Estimates only: a machine-learned model predicted what each named method would give, and no value below is a calculation or measurement. Some random noise has been added.

The ML-estimated HSE06 data give the defect-defect binding energy for the nearest-neighbour pair of Ca at a site normally held by Ge and the Hf_i defect in Ge (Fd-3m) (remark: all defects neutral) as about 2.12 eV.
What does ML-estimated HSE06 give for the neutral-pair binding energy of a complex of an extra vanadium atom between lattice sites and a single Ag interstitial at nearest-neighbour separation in Ge? 0.8 eV.
According to ML-estimated r2SCAN, the best-site segregation energy for an interstitial Na atom at the interface of Nb3Ir on Si(111) (remark: an idealized interface) equals -2.1 eV.
In the ML-estimated HSE06 description of silicon with substitutional Co sitting right next to the Au interstitial, the complex binding energy (sum of the two neutral formation energies minus that of the neutral pair) is about 2.39 eV.
We report the ML-estimated r2SCAN+rVV10 work of separation for Pd(111) bonded to rutile-type TiO2(101) with 13.0 atoms/nm² of P in between (remark: this method failed a lab check: a work of adhesion's change between two substrates) as 0.7 J/m².
For the relaxed separation energy per unit area of an interface holding 1.3e15 atoms/cm² of C between W(110) and molybdenum disilicide-type WSi2(101) (remark: this method has passed no lab check, and failed one on pairs that react), ML-estimated r2SCAN+rVV10 yields 2.9 J/m².
